1. Cu2MgSeO6 in I2_12_12_1: ML-HSE06, on the structure from r2SCAN+U ion-clamped dielectric constant from the HSE06 hybrid functional 3.85
2. U4Ge7Os7Ru3 in P2_1: ML-r²SCAN bulk elastic modulus 199 GPa
3. strontium bismuth arsenide Sr3BiAs in Cmcm: ML-r²SCAN r2SCAN-calculated ε_inf 8.6
4. rhodium scandium oxide RhScO3 in R-3: ML-r2SCAN+U and HSE06 static k value 13.5
5. tetragonal AlInAs2(001) [zincblende (100)] covered by cubic HfN(100): ML-r2SCAN+rVV10 with HSE06 band edges (remark: this method failed a lab check) Schottky barrier Φ_n 0.39 eV
6. non-crystalline Ge0.5Se0.44Sb0.06: an ML model of a learned potential dens. 4.77 g/cm³
7. W(110) coating on CaCO3(10−14): ML-r2SCAN+rVV10 with HSE06 band edges Schottky barrier Φ_n 3.24 eV
8. Zr7SiN8 in I4/m: ML-r²SCAN orientation-averaged linear expansion coefficient α(300 K) 7.3 10⁻⁶/K